ML estimates for real and hypothetical materials (not first-principles results):

With an ML model of a dielectric-dependent hybrid with spin–orbit coupling, we obtain for the interface of SrHf0.5Zr0.5O3 with KNb0.75Ta0.25O3, pseudomorphic on La0.5Bi0.5ScO3(001) (remark: this method failed a lab check) a band offset CBM(KTa0.25Nb0.75O3) − CBM(SrZr0.5Hf0.5O3) of -2.68 eV.

Calculations on CdO5V3 [Cmcm, #63] with ML-r²SCAN yield a shear modulus G of 75 GPa.

With ML-r2SCAN+rVV10 with HSE06 band edges, we obtain for the cubic LiCl(100)/cubic AlAs(110) heterointerface a band offset VBM(LiCl) − VBM(AlAs) of -3.74 eV.

Calculations on CdCs2InLiO6Zn2 [P-1, #2] with ML-r2SCAN and HSE06 yield an εs of 10.4.